Values estimated by a neural network for materials that may not exist:

ML-r2SCAN meta-GGA predicts that the (0001) surface of Co-Fe compound CoFe2 (space group P-3m1) has a surface energy of 2.80 J/m^2.
ML-r²SCAN, quasi-harmonic to first order gives the dysprosium hafnium oxide Dy2Hf2O7 (space group Fd-3m) a r2SCAN-calculated average linear thermal expansivity at room temperature of 10.9 ppm/°C.